Crystal  Space group  Functional  Surface energy γ [J m⁻²]
ordered Mg<sub>0.25</sub>Cd<sub>0.75</sub>Te (110)  P-43m  ML-DFT-r2SCAN  0.30
Ge<sub>3</sub>La<sub>2</sub> (131)  Cmcm  ML-DFT-r2SCAN  0.73